Rough figures, taken from calculations and perturbed at random

monoclinic Ga2O3, In–O defect pair (In_Ga–O_i) | approximate HSE06 | binding energy Eb (positive means attraction) for In_Ga× + O_i′′ → (In_Ga-O_i)′′: 0.47 eV